Estimated by a model fitted to DFT

With estimated r²SCAN+rVV10, we obtain for a ScAlO3(001) [Pnma]/IrF3(01-12) [R-3c] junction a work of separation per unit area of 2.23 J m⁻². Calculations on a ZrC(100) [Fm-3m]/MnGa(001) [P4/mmm] junction with estimated r²SCAN+rVV10 yield a work of separation per unit area of 2.72 J m⁻². With estimated r²SCAN+rVV10, we obtain for a PrCd(111) [Pm-3m]/MoTe2(0001) [P6_3/mmc] junction (remark: this method failed a lab check: work of separation) a work of separation per unit area of 1.09 J m⁻². Calculations on a V3Sn(110) [Pm-3n]/Ti3AlC(100) [Pm-3m] junction with estimated r²SCAN+rVV10 yield a work of separation per unit area of 4.37 J m⁻². Calculations on the interface between Pb(001) and NaTaO3(010) with estimated r²SCAN+rVV10 (remark: this method failed a lab check: a work of adhesion's change between two substrates) yield an interface separation energy of 0.37 J m⁻². With estimated r²SCAN+rVV10, we obtain for P-3m1 Ni2In3(0001) on P-3m1 La2O3(0001) (remark: this method failed a lab check: work of separation) a work of separation per unit area of 0.7 J m⁻². Calculations on a PdGe(101) [Pnma]/Sc2C(10-10) [P-3m1] junction with estimated r²SCAN+rVV10 yield a work of separation per unit area of 2.46 J m⁻². Calculations on a Nb3Te(111) [Pm-3n]/TlInS2(0001) [P6_3/mmc] junction with estimated r²SCAN+rVV10 (remark: this method failed a lab check: work of separation) yield a work of separation per unit area of 1.52 J m⁻². Calculations on Fm-3m LaS(100) on C2/m Y2Si2O7(110) with estimated r²SCAN+rVV10 (remark: this method failed a lab check: work of separation) yield a work of separation per unit area of 0.84 J m⁻². Calculations on Im-3m W(110) on P6/mmm SrPd5(0001) with estimated r²SCAN+rVV10 yield a work of separation per unit area of 5.06 J m⁻². Calculations on a LaS(100) [Fm-3m]/IrAs3(110) [Im-3] junction with estimated r²SCAN+rVV10 (remark: this method failed a lab check: work of separation) yield a work of separation per unit area of 1.94 J m⁻². Calculations on an AlTi4N3(0001) [P6_3/mmc]/HfZrO4(102) [P2_1] [ferroelectric hafnia (210)] junction with estimated r²SCAN+rVV10 (remark: this method failed a lab check: work of separation) yield a work of separation per unit area of 2.43 J m⁻².